Values estimated by a neural network:

Calculations on monoclinic C<sub>10</sub>H<sub>4</sub>F<sub>4</sub>N<sub>2</sub>O<sub>2</sub> (space group C2/c, no. 15) with ML-r2SCAN+rVV10 yield a hole mass of 5.8 m_e.